Rough figures, taken from calculations and perturbed at random.

[approximate r2SCAN+rVV10 with HSE06 band edges] The conduction-band offset (ZrSeS minus Mo0.75W0.25S2) for the ZrSeS/W0.25Mo0.75S2 vdW heterojunction is -0.61 eV.
Density functional theory with approximate r²SCAN puts the interface segregation energy with respect to a bulk-like site in AlN for P incorporated on the N sublattice at the AlN-on-GaN(0001) interface (incorporated dose: 2.85x10^14 at/cm2) at about -1.5 eV.
Going by approximate HSE06 with spin–orbit coupling, the valence-band offset (Zn0.125Mg0.875Se minus MgS0.4375Se0.5625) for Zn0.125Mg0.875Se/MgS0.4375Se0.5625 on InP(001) should be 0.24 eV.
The approximate r²SCAN data give the relative energy (Si site in the 3rd Si atomic layer vs. main interface site) for Mg in place of Si at the interface of GaP on Si(001) (1.69×10¹⁴ per cm²) as about 1.37 eV.
Within the approximate HSE06 with spin–orbit coupling approximation, the change in electron barrier height (ΔΦB,n) for P-doped a-Ti0.50(Si,Ge)0.50/Si0.5Ge0.5 contact sample 12 (dopant on Si site 2, plane 3, coordination: 2 Ge + 2 Si) takes the value -1.0 eV.
Modelling Al for Si in plane 4 (site 8, with 4 Si as neighbours) at a contact of amorphous Ti0.50Si0.50 on Si, wide sample 7 with approximate r2SCAN (VASP, relaxed), one finds that the impurity segregation energy from the bulk is about -0.93 eV.
